crystal; space group; functional; estimated band gap [eV]
MoSc2N4; Pnma; ML-DD-r2SCANH with spin-orbit coupling; 2.8